melt-quenched amorphous Y-Zr-O (cation ratio Y:Zr = 55:45) by ML-r2SCAN+rVV10 (remark: a learned potential made the glass) -> formation energy -3.77 eV per atom
NaSbTe2 (C2/c) by ML-r2SCAN -> electronic part of the relative permittivity (εel) 14.8
lanthanum indate/potassium niobate heterojunction, pseudomorphic on CaTiO₃(001) by an ML model of a dielectric-dependent hybrid + SOC (remark: this method failed a lab check) -> barrier height for electrons going from LaInO₃ to KNbO₃ -2.41 eV
tetragonal BiNpO₆Pb (P4₂nm) by ML-r2SCAN -> isotropic average of the lattice thermal conductivity tensor at 300 K without isotopic disorder (phonon Boltzmann equation, r2SCAN meta-GGA) 2.37 W/(m K)
tetragonal NbZnZr₂ (P4/mmm) by ML-r2SCAN -> plasma frequency 4.75 eV
monoclinic Ag₃P₇Si (P2₁/m) by ML-r2SCAN and r2SCAN+rVV10 -> εs 13.8
NbNi3Bi5 (Cm) by ML-r2SCAN+rVV10 -> formation energy from the elements -0.02 eV per atom
orthorhombic Ag₂SeSnTe₂ (Cmc2₁) by ML-r2SCAN -> r2SCAN-calculated ε_inf 12.6
dimolybdenum boride (001) [I4/mcm]/barium titanate (100) [Amm2] by ML-r2SCAN+rVV10 (remark: this method failed a lab check) -> separation work 2.89 J m⁻²
Sc2MgZrN (P4/mmm) by ML-r2SCAN -> estimated bandgap energy 0.00 eV
(001) monoclinic Al₃FePSn₅ surface (P2₁) by ML-r2SCAN -> surface energy σ 0.64 J m⁻²
Ti2VCoGe2Rh2 (P1) by ML-r2SCAN (remark: without LO-TO splitting) -> highest optical phonon frequency at Γ 284 cm-1
orthorhombic CuMgP (Pnma), Al_{Mg} center by ML-HSE06 (remark: further charges may be stable) -> donor level (0/1+) above Ev 0.45 eV
cubic Bi₄Cu₃La₃ (I4̄3d), Zn_{La} center, optimal growth conditions for forming the defect by ML-r2SCAN+rVV10 with HSE06 band edges (remark: further charges may be stable) -> defect formation energy at mid-gap 1.66 eV
molybdenum disilicide (001) [I4/mmm]/scandium oxyfluoride (0001) [R3̄m] by ML-r2SCAN+rVV10 (remark: this method failed a lab check) -> separation work 0.35 J m⁻²
P21/c MoO2(010) on P-3m1 MgAl2C2(0001) by ML-r2SCAN+rVV10 (remark: this method failed a lab check) -> separation work 1.31 J m⁻²
Im-3m Nb(110) on P42/mnm SnO2(100), fit 4 by ML-r2SCAN+rVV10 with HSE06 band edges (remark: this method failed a lab check) -> ΦBn -0.60 eV
melt-quenched amorphous Si₃₅.₅La₁.₉O₄₀.₁N₂₂.₅ by an ML model of a learned potential -> mass density 2.83 g/cc
β-Ga₁.₅In₀.₅O₃/β-In₀.₂₅Al₀.₇₅GaO₃ heterojunction, pseudomorphic on β-Ga₂O₃(001) by an ML model of a dielectric-dependent hybrid + SOC (remark: this method failed a lab check) -> barrier height for holes going from β-In₀.₅Ga₁.₅O₃ to β-Al₀.₇₅In₀.₂₅GaO₃ 0.15 eV
silicon–Nd₀.₆Si₀.₄O₁.₂₄N₀.₃₁ interface by ML-r2SCAN with hybrid band edges (remark: a learned potential made the glass; this method failed a lab check; 4f levels left out) -> conduction-edge offset (barrier for electrons) 1.89 eV
amorphous Ti53Al33Zr14 oxide by ML-r2SCAN+rVV10 (remark: a learned potential made the glass) -> Young's modulus 138 GPa
rhombohedral B₄CaO₁₂Y₃ (R32) by ML-r2SCAN (remark: without LO-TO splitting) -> highest optical phonon frequency at Γ 1265 cm-1
Cu₂HgGeS₄ (001) [I4̄2m] on top of gallium arsenide (100) [F4̄3m], fit 4 by ML-r2SCAN+rVV10 with HSE06 band edges -> barrier height for holes going from Cu₂HgGeS₄ to GaAs -1.20 eV
BaCaPt2Zn2 (P-3m1) by ML-HSE06 -> estimated bandgap energy 0.00 eV
hexagonal Hf₆TiZr (P6̄m2) by ML-r2SCAN -> plasma frequency 3.35 eV
F-43m AlSb(110) on F-43m BAs(110) by ML-r2SCAN+rVV10 (remark: this method failed a lab check) -> separation work 1.11 J m⁻²
Pb₀.₅Ca₀.₅TiO₃/sodium niobate heterojunction, pseudomorphic on KTa₀.₇₅Nb₀.₂₅O₃(001) by an ML model of a dielectric-dependent hybrid + SOC (remark: this method failed a lab check) -> barrier height for electrons going from Ca₀.₅Pb₀.₅TiO₃ to NaNbO₃ -0.36 eV
melt-quenched amorphous germanium-tellurium-selenium (13 at.% Ge, 79 at.% Te and 8 at.% Se) by ML-r2SCAN+rVV10 (remark: a learned potential made the glass) -> mass density 5.44 g/cc
amorphous SiO₂–HfO₂ dielectric stack incorporating a layer of Ta–Sm–O with cation fractions of 75% Ta and 25% Sm by ML-r2SCAN (remark: a learned potential made the glass; this method failed a lab check; the HfO2 is largely crystalline) -> threshold-voltage change (ΔVTH) -0.194 V
orthorhombic Ag₂SrTe₂ (Pnma) by ML-r2SCAN+rVV10 (remark: without LO-TO splitting) -> highest optical phonon frequency at Γ 153 cm-1
titanium dioxide (110) [P4₂/mnm]/strontium orthovanadate (0001) [R3̄m] by ML-r2SCAN+rVV10 (remark: this method failed a lab check) -> separation work 0.54 J m⁻²
(010) monoclinic Ba₂Bi₂O₂Se₃ surface (C2/m), from the bulk band edges by ML-r2SCAN -> ionisation energy 4.82 eV